Task: estimate the ML-r2SCAN result for Cl48Fr16InK7Rh8 (space group P-3m1, No. 164).
Answer: formation energy from the elements -1.76 eV per atom

Q: What does ML-r2SCAN give for Ga10ON8 (space group P3m1)?
A: The formation energy from the elements is -0.65 eV per atom.

Task: estimate the ML-r2SCAN result for Bi3Cl6N (space group P-1, No. 2).
Answer: formation energy from the elements -0.94 eV per atom

Q: What does ML-r2SCAN give for Al8AuNY18 (space group P-42m, No. 111)?
A: The formation energy from the elements is -0.48 eV per atom.